Estimates, from a fitted model

# ML-estimated bandgap [eV]; ML-estimated total thermal conductivity [W/(cm K)]; ML-estimated tensile modulus [gigapascals]; ML-estimated heat of formation [eV/atom]
As0.1P0.9: 0.39 0.090 54 -0.04
Cd0.38Hg0.62Te: 0.31 0.0095 39 -0.29
sodium zinc nitride NaZnN (#216): 1.4 0.076 140 -0.23
PdSO: 1.3 0.129 57 -0.54
Zn0.29Hg0.71Se: 0.45 0.0094 48 -0.39
GeC: 2.6 5.4 370 0.12
Tl2Cu2GeS4: 1.8 0.0068 50 -0.39
Cu1.59Ag0.5Zn1.06Ge0.95Se4: 1.3 0.0137 69 -0.44
TbMoO4Br: 2.8 0.0272 69 -2.60
Zn3BiO3: 1.4 0.0164 80 -1.37
cerium holmium oxide Ce1.6Ho0.4O3: 2.7 0.0301 140 -3.83
barium zirconium bismuth oxide BaZr0.81Bi0.0001O3.1899: 4.5 0.0466 210 -3.43
strontium titanium tungsten oxide SrTi4W2O15: 3.0 0.0197 180 -2.95
indium gallium nitride In0.09Ga0.91N: 2.9 0.343 260 -0.65
lithium lanthanum sulfide LiLaS3: 2.3 0.0135 68 -1.77
In3Te0.6Se3.4: 1.4 0.0076 35 -0.60
BaIrTeO6: 1.2 0.0391 100 -1.66
Rb2HgP4Sb2S13: 2.5 0.0066 27 -0.54
rubidium iodide RbI3: 1.7 0.00457 10 -0.86
Ce0.05F3La0.95: 7.7 0.0283 110 -4.44
Mg3Fe2Ge3Se12 (Ia-3d): 1.2 0.0129 53 -0.70
yttrium cobalt iridium oxide Y2CoIrO6: 0.62 0.0346 150 -2.53
YN0.95C0.05: 1.7 0.106 300 -1.87
thallium gold selenide TlAuSe2: 0.8 0.0075 33 -0.17